Estimated by a model fitted to DFT

At the ML-estimated r2SCAN+rVV10 level, ScGe(010) deposited on BaGeF₆(011̄2) (remark: this method failed a lab check: work of separation) shows an ideal work of separation of 0.95 J m-2.